| Compound | Symmetry | Functional | Estimated band gap [eV] |
|---|---|---|---|
| SnAl₄O₈ | P3m1 | ML-r²SCAN | 3.64 |
| H35C34NO2 | P1 | ML-r2SCAN+rVV10 | 3.10 |
| AgBaTeH | R3̄m | ML-r2SCAN+rVV10 | 1.97 |
| Ag₁₆TlB₁₅Se₃₂ | I4̄ | ML-r²SCAN | 1.31 |
| RhPt₂CoO₅ | Imm2 | ML-r2SCAN+U | 0.00 |
| AgTe2 | Pnnm | ML-r2SCAN+rVV10 | 0.00 |
| CuWSi₂ | I4/mmm | ML-r²SCAN | 0.00 |
| Sc₁₅Zr₃Hf₂C₈N₁₂ | I4₁/acd | ML-r²SCAN | 0.00 |
| Zr2Cu5WTl11 | P-6m2 | ML-r²SCAN | 0.00 |
| RbNH2SO3 | Pbca | ML-r²SCAN | 6.07 |
| GaSc15O24 | R-3 | ML-r²SCAN | 4.69 |
| Cs₁₀Ge₄MoSe₁₆ | Cm | ML-r²SCAN | 1.19 |
| SrGa3Ag2Sn3 | P21/m | ML-r²SCAN | 0.00 |
| Sn₃Co₃Fe₁₆H₄O₃₂ | P1̄ | ML-r2SCAN+U | 1.65 |
| HTaO3 | R-3c | ML-B3LYP | 4.74 |
| Ti₁₀Sb₆P | P3̄1m | ML-r²SCAN | 0.00 |